At the ML-DFT (r2SCAN) level, Rb₈NaAgCl₁₀ in P-1 shows a hole mass of 20.2 m_e. At the ML-r2SCAN+rVV10 level, B₂O₃-SiO₂-Li₂O-GeO₂ glass (molar ratio 35.8:34.3:13.4:16.4) (remark: a learned potential made the glass) shows a density of 2.35 g/cm³. At the ML-DFT (r2SCAN) level, the Pt impurity in HCP Co at T = 750 K shows a free energy of segregation to grain boundaries of -0.24 eV. At the ML-r2SCAN+rVV10 level, an ordered ZnTe₀.₅Se₀.₅(1 1 0) slab in I-42d shows an ionization potential of 5.68 eV.